However they are worded, all statements below give machine-learned estimates of the named method's results, not calculations or measurements. Some random noise has been added.

The predicted work of separation (relaxed separated slabs minus the joined interface, per unit area, with the impurity on its preferred side) for Pd(111) deposited over 14.2 Mg atoms per square nanometre on Mo2C(101) (ζ-Fe2N type) (remark: this method has passed no lab check, and failed one on pairs that react), using surrogate r²SCAN+rVV10, is 3.2 J m-2.
Entry for NiAl(110) on Y-ended YB2(0001) (aluminium diboride type) with 5.3 F atoms per square nanometre where the two meet (remark: this method has passed no lab check, and failed one on pairs that react): surrogate r²SCAN+rVV10 interfacial work of separation (both surfaces relaxed, impurity retained by the one that binds it more strongly) = 1.27 J m-2.
For RuAl(110) on LaAlO3(10-14) (rhombohedral perovskite type) with an amount of P equivalent to 0.83 ML trapped beneath the film (remark: not checked against measurements), the surrogate r2SCAN interfacial work of separation is 0.80 J m-2.
The short answer is that the surrogate r2SCAN relaxed interfacial work of separation for a film of Cr(110) on TiN(110) (rock salt type) with 10.6 Zr atoms per square nanometre at the interface (remark: not checked against measurements) is 3.7 J m-2.
